compound; symmetry; method; R_min at the reflectivity dip [%]
tetragonal HfTiPt₂Mn₂Al₂; No. 115; ML-DFT (r2SCAN); 47.9
tetragonal Fe-Au compound Fe₇Au; No. 139; ML-DFT (r2SCAN); 49.5
hexagonal copper telluride (CuTe); No. 194; ML-DFT (r2SCAN); 19.9
orthorhombic Ca₃Mg₂Ge₃In; No. 38; ML-DFT (r2SCAN); 47.1